A fitted model's guesses for known or invented materials (not first-principles results):

ML-r²SCAN+rVV10 gives monoclinic Rb2Hg3Zr2S8(10-1) surface in P2_1/c an ionization energy of 5.0 eV.